Estimates, from a fitted model

# ML-estimated C12 [GPa]; ML-estimated Debye characteristic temperature [K]
Yb2Zr2O7 | 103 506
CeFe2Ga (Fm-3m) | 67 287
barium sodium fluoride BaNaF₃ | 31.0 352
rhombohedral Al₀.₉₂Ga₀.₀₈BO₃ (R-3c, #167) | 153 939
Zn₂Sn intermetallic | 41.9 250
AsMn₀.₀₃Co₀.₉₇ | 105 392
barium iridium oxide Ba₄IrO₆ | 65 277
chromium iron selenide Cr₆Fe₂Se₁₁ | 39.1 276
thulium tantalum oxide TmTaO₄ | 75 403
Ni0.47Mn0.53 | 119 414
Zn2SiS4 | 39.5 340
Ge₀.₈Sn₀.₂ | 36.2 309
Ba(ClO₃)₂ | 18.1 234
Cr₅SiN₂ | 103 617
sodium samarium chloride NaSmCl₄ | 18.2 209
Mg₀.₉₃Ni₀.₀₇O₂H₂ | 45.0 582
Rb2SnCl4 | 6.9 157
NbVCr intermetallic | 159 396
N1.6P0.4 | 10.5 350
CdGa intermetallic | 40.8 175
rhombohedral strontium platinum fluoride SrPtF₆ (R-3m, #166) | 37.5 241
Cs2RbBiCl6 | 9.9 143
CeSn intermetallic | 33.6 210
FeIO | 41.6 211